## Ir (111)/SiC (11−20) (4H structure)
ML-r²SCAN+rVV10 with HSE06 band edges results
ΦBn: 1.8 eV

## Al(111) on LiYF4(101) (scheelite structure)
ML-r²SCAN+rVV10 with HSE06 band edges results
ΦBn: 3.2 eV

## Ni (001)/AlN (10−10) (wurtzite type)
ML-r²SCAN+rVV10 with HSE06 band edges results
ΦBn: 3.2 eV

## Y (0001)/LaInO3 (100) (orthorhombic perovskite type)
ML-r²SCAN+rVV10 with HSE06 band edges results
ΦBn: 0.6 eV